Q: What does ML-DFT-r2SCAN give for a (001) slab of MnCoSi (Pnma)?
A: The surface energy γ is 2.25 J/m^2.

Q: What does ML-DFT-r2SCAN give for a (101) slab of Zr<sub>3</sub>BN (Pnma)?
A: The surface energy γ is 2.17 J/m^2.

Q: What does ML-DFT-r2SCAN give for a (104) slab of Sc<sub>2</sub>NiAuC (P4/mmm)?
A: The surface energy γ is 1.68 J/m^2.

Q: What does ML-DFT-r2SCAN give for a (103) slab of MgAu<sub>2</sub>Sn (Pm)?
A: The surface energy γ is 0.61 J/m^2.